Task: estimate the ML-r²SCAN result for Bi6 La1 O20 P4 (P-1).
Answer: gap slope with pressure 2 meV/GPa

Task: estimate the ML-r²SCAN+U result for Ba1 Cr1 F4 (I4/mcm).
Answer: gap slope with pressure 6 meV/GPa

Q: What does ML-r²SCAN give for Cu2 S3 Si1 Te1 Zn1 (Cm)?
A: The gap slope with pressure is 45 meV/GPa.

Task: estimate the ML-r²SCAN result for Ba1 N7 P3 Sr2 (I-4).
Answer: gap slope with pressure 16 meV/GPa

Task: estimate the ML-r²SCAN result for C16H26N2O7 (P1).
Answer: gap slope with pressure -44 meV/GPa

Q: What does ML-r²SCAN+rVV10 give for Li1 Rb4 Se8 Ta2 Tl1 (Pnma)?
A: The gap slope with pressure is -58 meV/GPa.

Q: What does ML-r²SCAN+U give for BiNiWO5 (P-1)?
A: The gap slope with pressure is -9 meV/GPa.

Q: What does ML-r²SCAN+U give for Mn2 Na2 O7 Si2 (C2/m)?
A: The gap slope with pressure is 11 meV/GPa.

Q: What does ML-r²SCAN give for Ca1 S5 Y2 Zn1 (I4/mcm)?
A: The gap slope with pressure is -30 meV/GPa.

Task: estimate the ML-r²SCAN+rVV10 result for C<sub>19</sub>H<sub>14</sub>BrNO<sub>5</sub> (P2<sub>1</sub>).
Answer: gap slope with pressure -94 meV/GPa

Q: What does ML-r²SCAN give for Ag1 F5 Mg2 (Cmcm)?
A: The gap slope with pressure is 0 meV/GPa.

Q: What does ML-r²SCAN+rVV10 give for C16K8S4Se4 (I-4m2)?
A: The gap slope with pressure is -84 meV/GPa.

Task: estimate the ML-r²SCAN+rVV10 result for Ag3 In3 Se8 Si1 (P-4).
Answer: gap slope with pressure 29 meV/GPa

Task: estimate the ML-r²SCAN result for S12 Si4 Sr2 Zr1 (P1).
Answer: gap slope with pressure -20 meV/GPa

Task: estimate the ML-r²SCAN+U result for Co1 In3 O6 (Cmc2<sub>1</sub>).
Answer: gap slope with pressure 4 meV/GPa

Q: What does ML-r²SCAN+U give for O22 Ta7 Ti1 Zn3 (Pmc2<sub>1</sub>)?
A: The gap slope with pressure is -17 meV/GPa.